| Crystal | Symmetry | Method | Remark | Result |
|---|---|---|---|---|
| orthorhombic Ra2PtIrO8(010) surface | Cmm2 | ML-r2SCAN meta-GGA | - | vacuum work function 4.66 eV |
| Sc0.29Hf0.27La0.27Al0.17O1.149N0.324 glass | - | ML-r²SCAN+rVV10 | a learned potential made the glass | Young's modulus E 118 GPa |